Within ML-r²SCAN+rVV10, a-Bi27.7Te10.2O62 (remark: a learned potential made the glass) is found to have a per-atom formation energy of -1.26 eV per atom.
Within ML-r²SCAN+rVV10, a-Ta17.5Si8.3Hf6O60N8.2 (remark: a learned potential made the glass) is found to have a per-atom formation energy of -2.89 eV per atom.
Within ML-r²SCAN+rVV10, amorphous Si89Au11 oxide (remark: a learned potential made the glass) is found to have a per-atom formation energy of -2.80 eV per atom.
amorphous gallium-tellurium-selenium (10 at.% Ga, 59 at.% Te and 31 at.% Se) was studied in ML-r²SCAN+rVV10 (remark: a learned potential made the glass), where its per-atom formation energy equals -0.05 eV per atom.
amorphous As72Ge24Sn4 oxide was studied in ML-r²SCAN+rVV10 (remark: a learned potential made the glass), where its per-atom formation energy equals -1.56 eV per atom.
non-crystalline TiO2–WO3–La2O3 (86.5 mol% TiO2, 9.4 mol% WO3, 4.2 mol% La2O3) was studied in ML-r²SCAN+rVV10 (remark: a learned potential made the glass), where its per-atom formation energy equals -3.24 eV per atom.
Within ML-r²SCAN+rVV10, amorphous arsenic-tellurium-selenium (4 at.% As, 17 at.% Te and 79 at.% Se) (remark: a learned potential made the glass) is found to have a per-atom formation energy of 0.10 eV per atom.
amorphous Ti61Zr34Nb5 oxide was studied in ML-r²SCAN+rVV10 (remark: a learned potential made the glass), where its per-atom formation energy equals -3.41 eV per atom.
a-Hf29.8La9.4O35.3N25.6 was studied in ML-r²SCAN+rVV10 (remark: a learned potential made the glass), where its per-atom formation energy equals -2.87 eV per atom.
a-Si17.9Ta13.2Ca2.7O55.6N10.6 was studied in ML-r²SCAN+rVV10 (remark: a learned potential made the glass), where its per-atom formation energy equals -2.69 eV per atom.
tungsten-chromium-boron amorphous alloy (91 at.% W, 2 at.% Cr and 7 at.% B) was studied in ML-r2SCAN (remark: a learned potential made the glass), where its per-atom formation energy equals 0.35 eV per atom.
a-In22.7Ga11Zn4.9Hf2O59.4 was studied in ML-r²SCAN+rVV10 (remark: a learned potential made the glass), where its per-atom formation energy equals -1.93 eV per atom.
Within ML-r²SCAN+rVV10, amorphous germanium-antimony-tellurium-selenium (27 at.% Ge, 18 at.% Sb, 42 at.% Te and 13 at.% Se) (remark: a learned potential made the glass) is found to have a per-atom formation energy of 0.01 eV per atom.
amorphous arsenic-tellurium-selenium (47 at.% As, 29 at.% Te and 24 at.% Se) was studied in ML-r²SCAN+rVV10 (remark: a learned potential made the glass), where its per-atom formation energy equals 0.06 eV per atom.
a-Al31.1Y5.2Hf4O53.7N6 was studied in ML-r²SCAN+rVV10 (remark: a learned potential made the glass), where its per-atom formation energy equals -3.15 eV per atom.
Within ML-r²SCAN+rVV10, amorphous Al93La7 oxide (remark: a learned potential made the glass) is found to have a per-atom formation energy of -3.28 eV per atom.